Estimated by a model fitted to DFT

compound & theory & ideal work of separation (W_sep) [J/m^2] \\
\hline
Fd-3m Fe3O4(110) on P4/mmm TiAl(110) & ML-predicted r2SCAN+rVV10 & 2.9 \\
orthorhombic NiGe (011) grown on cubic La (111) & ML-predicted r2SCAN+rVV10 & 3 \\